Within an ML model of the study of adsorption in HSE06 (starting from r2SCAN's structures), the (103) surface of Ir2ZnC2 [I4/mmm] is found to have an adsorption energy of S by HSE06 of -1.21 eV.
Within ML-RPBE, monoclinic VNb4As3S(221) surface [C2/m, #12] is found to have an adsorption energy of O by RPBE of -1.23 eV.
hexagonal YRhTe(11-21) surface [P-62m, #189] was studied in ML-r²SCAN, where its adsorption energy of F by r2SCAN equals -2.28 eV.
rhombohedral Sc2InSn18PdAu15(11-20) surface [R-3m, #166] was studied in an ML model of the study of adsorption in HSE06 (starting from r2SCAN's structures), where its adsorption energy of O by HSE06 equals -0.39 eV.
Within ML-RPBE, the (010) surface of YTaO4 [P2/c] is found to have an adsorption energy of H by RPBE of 1.65 eV.
trigonal BiTmTeO6(0001) surface [P-31c, #163] was studied in ML-RPBE, where its adsorption energy of H by RPBE equals 0.10 eV.
Within ML-RPBE, cubic Pt2ZnGa(110) surface [Fm-3m, #225] is found to have an adsorption energy of CH3 by RPBE of 1.18 eV.
The (01-18) surface of MnCo4 [R-3m] was studied in ML-RPBE, where its adsorption energy of OH by RPBE equals -0.45 eV.
Within ML-RPBE, orthorhombic Sr2MgPd2(001) surface [Immm, #71] is found to have an adsorption energy of C by RPBE of 3.67 eV.
Within ML-r²SCAN, the (01-15) surface of Na3CuFe3O8 [R-3m] is found to have an adsorption energy of H by r2SCAN of -1.85 eV.
cubic La3TiHg4(100) surface [Pm-3m, #221] was studied in ML-BEEF-vdW, on RPBE's structures, where its adsorption energy of O by BEEF-vdW equals -2.79 eV.
Within an ML model of the study of adsorption in HSE06 (starting from r2SCAN's structures), rhombohedral Lu2MnAl3(02-21) surface [R-3m, #166] is found to have an adsorption energy of H by HSE06 of -0.77 eV.
trigonal TiTaInC(11-20) surface [P-3m1, #164] was studied in an ML model of the study of adsorption in HSE06 (starting from r2SCAN's structures), where its adsorption energy of CH3 by HSE06 equals -0.30 eV.
Within ML-RPBE, the (211) surface of HoSc2SnGe3 [I41/a] is found to have an adsorption energy of H by RPBE of -0.36 eV.
stannite Cu2HgSnTe4(103) surface was studied in an ML model of the study of adsorption in HSE06+D4 (starting from r2SCAN's structures), where its adsorption energy of C by HSE06+D4 equals 4.29 eV.
Within ML-RPBE, monoclinic W2Te3(11-1) surface [C2/m, #12] is found to have an adsorption energy of O by RPBE of 1.03 eV.